Machine-learning estimates, not calculations

crystal  symmetry  case  theory  remark  result
monoclinic HfO2  P21/c  complex of a Ca atom occupying a Hf site and an extra, interstitial Cr atom  estimated HSE06  shallow levels aren't counted  thermodynamic charge transition level (-2/-3) from the valence band 5.36 eV
monoclinic ZrO2  -  complex of S at a site normally held by O and interstitial C at nearest-neighbour separation  ML-predicted HSE06  shallow levels aren't counted  thermodynamic charge transition level (0/-2) from the valence band 3.7 eV
4H-SiC  -  chlorine at a silicon site next to a V_C vacancy  ML-HSE06  shallow levels aren't counted  thermodynamic -1/-2 level above the valence band 3.06 eV